HgO32Sn8Sr15 (Pm)
functional: ML-DFT (r2SCAN)
remark: without LO-TO splitting
highest Γ-point phonon frequency: 692 cm⁻¹